Compound & Symmetry & Case & Theory & Remark & (+1/0) donor level above the valence band [eV] \\
\hline
GaInAs$_{2}$ & P$\bar{4}$m2, tetragonal & point defect V$_{As}$ & ML-DD-RSH-CAM & further charges may be stable & 0.8 \\
spinel zinc aluminum sulfide & - & point defect Eu$_{Zn}$ & ML-DFT-HSE06 & further charges may be stable & 1.0 \\